Crystal  Symmetry  System  Functional  Remark  Result
Al$_{72}$Co$_{28}$ glass  -  -  ML-DFT (r2SCAN)  a learned potential made the glass  density 4.38 g/cm³
NbCo$_4$Rh (100)  F$\bar{4}$3m  -  ML-DFT-PBEsol  -  surface energy 2.88 J/m2
ordered CdTe$_{0.25}$Se$_{0.75}$  Pmm2  fluorine dopant on a selenium site (FSe)  ML-r²SCAN+rVV10 with HSE06 band edges  further charges may be stable  transition level above valence band (+1/0) 1.26 eV
film of amorphous ErPrO$_3$ on 4H-SiC  -  -  ML-r²SCAN with hybrid band edges  a learned potential made the glass; this method failed a lab check; 4f levels left out  electron barrier -0.14 eV